Estimates for ideal, clean interfaces

We ran ML-estimated r²SCAN+rVV10 on the MoP(10-11) (P-6m2)/C(0001) (P6_3/mmc) interface and found that its ideal work of separation is 0.5 J/m^2.

We ran ML-estimated r²SCAN+rVV10 on the TiRe(110) (Pm-3m)/Sc2Se3(001) (Fddd) interface (remark: this method failed a lab check: work of separation) and found that its ideal work of separation is 2 J/m^2.

We ran ML-estimated r²SCAN+rVV10 on Fm-3m TiN(100) on I-42m Cu2CdSnTe4(101) (remark: this method failed a lab check: work of separation) and found that its ideal work of separation is 1 J/m^2.

We ran ML-estimated r²SCAN+rVV10 on the SiTe2(0001) (P-3m1)/Cu3Sn(001) (Pmmn) interface and found that its ideal work of separation is 0.8 J/m^2.

When the MgWO4(110) (P2/c)/IrF3(10-14) (R-3c) interface is calculated with ML-estimated r²SCAN+rVV10, the ideal work of separation is 2.3 J/m^2.

We ran ML-estimated r²SCAN+rVV10 on the FeNi3(100) (Pm-3m)/TiSi2(001) (Cmcm) interface and found that its ideal work of separation is 4.5 J/m^2.

We ran ML-estimated r²SCAN+rVV10 on Fm-3m Cu(110) on P21/m PbTi3O7(100) (remark: this method failed a lab check: work of separation) and found that its ideal work of separation is 1 J/m^2.

When F-43m InP(110) on Fm-3m LaP(100) is calculated with ML-estimated r²SCAN+rVV10, the ideal work of separation is 0.8 J/m^2.

We ran ML-estimated r²SCAN+rVV10 on the Pd(100) (Fm-3m)/Ti6Ge5(010) (Ibam) interface and found that its ideal work of separation is 4.2 J/m^2.

We ran ML-estimated r²SCAN+rVV10 on the TiAl3(112) (I4/mmm)/TiSi2(010) (Fddd) interface and found that its ideal work of separation is 2.8 J/m^2.

We ran ML-estimated r²SCAN+rVV10 on the Ni3Se2(01-12) (R32)/Lu(0001) (P6_3/mmc) interface and found that its ideal work of separation is 2.9 J/m^2.

When Hf(0001) deposited on YVO4(100) is calculated with ML-estimated r²SCAN+rVV10 (remark: this method failed a lab check: a work of adhesion's change between two substrates), the ideal work of separation is 2.4 J/m^2.

We ran ML-estimated r²SCAN+rVV10 on the Ca3Ti2O7(100) (Cmc2_1)/BaMg2As2(0001) (P-3m1) interface and found that its ideal work of separation is 1.4 J/m^2.

When the MgAg(111) (Pm-3m)/Zr(10-10) (P6_3/mmc) interface is calculated with ML-estimated r²SCAN+rVV10, the ideal work of separation is 2.5 J/m^2.

When the SrCaSi(101) (Pnma)/LuNbO4(110) (C2/c) interface is calculated with ML-estimated r²SCAN+rVV10, the ideal work of separation is 1.8 J/m^2.

We ran ML-estimated r²SCAN+rVV10 on K(110) deposited on KMgF3(110) (remark: this method failed a lab check: a work of adhesion's change between two substrates) and found that its ideal work of separation is 0.4 J/m^2.

We ran ML-estimated r²SCAN+rVV10 on the GaAs(100) (F-43m)/Bi2Al4O9(001) (Pbam) interface and found that its ideal work of separation is 1 J/m^2.

We ran ML-estimated r²SCAN+rVV10 on P21/c Pd7Se2(001) on I4/mmm TiAl3(001) and found that its ideal work of separation is 4.2 J/m^2.

When Pm-3m ZrRh3(111) on R-3c GaF3(0001) is calculated with ML-estimated r²SCAN+rVV10 (remark: this method failed a lab check: work of separation), the ideal work of separation is 2.2 J/m^2.

When I4/mmm In(001) on Cmcm Hf3AlN(001) is calculated with ML-estimated r²SCAN+rVV10, the ideal work of separation is 2.2 J/m^2.

We ran ML-estimated r²SCAN+rVV10 on the WC(11-20) (P-6m2)/CuAlO2(11-20) (P6_3/mmc) interface (remark: this method failed a lab check: work of separation) and found that its ideal work of separation is 2.5 J/m^2.

We ran ML-estimated r²SCAN+rVV10 on the Pd(100) (Fm-3m)/BaMg2As2(10-11) (P-3m1) interface (remark: this method failed a lab check: work of separation) and found that its ideal work of separation is 2 J/m^2.

We ran ML-estimated r²SCAN+rVV10 on Pnnm PtGe2(110) on F-43m InAs(100) (remark: this method failed a lab check: work of separation) and found that its ideal work of separation is 1.5 J/m^2.

When the Hf3Ge2(110) (P4/mbm)/K3OI(110) (Pm-3m) interface is calculated with ML-estimated r²SCAN+rVV10 (remark: this method failed a lab check: work of separation), the ideal work of separation is 0.4 J/m^2.